Estimates, from a fitted model

For each compound: ML-estimated coefficient of thermal expansion [10⁻⁶ K⁻¹]; ML-estimated highest optical phonon frequency [cm⁻¹]; ML-estimated formation enthalpy [eV/atom]; ML-estimated volume per atom [Å³]
Ca<sub>0.6</sub>Sr<sub>0.4</sub>, 22.2 148 -0.04 48
Bi<sub>6</sub>BrNdO<sub>18</sub>Zr<sub>4</sub>, 9.5 738 -2.41 15.0
Li<sub>1.16</sub>Cu<sub>0.2</sub>Ni<sub>0.79</sub>N, 16.8 855 -0.35 10.9
Zn<sub>1.4</sub>Cu<sub>0.6</sub>, 20.9 236 -0.12 13.8
Na<sub>2</sub>GeN<sub>2</sub>, 17.0 795 -0.38 13.9
Cd<sub>2</sub>CoO<sub>12</sub>Rh<sub>6</sub>, 7.5 649 -1.11 11.4
Bi<sub>0.97</sub>Lu<sub>0.03</sub>AlO<sub>3</sub> (R3c), 6.9 742 -2.37 11.3
Ti<sub>2</sub>CaO<sub>5</sub>, 10.5 855 -3.37 12.1